Output of a DFT surrogate for possibly hypothetical materials (not calculations).

| crystal | symmetry | functional | electron effective mass for density of states calculations [m₀] |
|---|---|---|---|
| C₄H₁₄F₅N₂Sc | #72 | ML-r²SCAN+rVV10 | 11.2 |
| potassium pentaselenide (K₂Se₅) | #199 | ML-r²SCAN+rVV10 | 2.61 |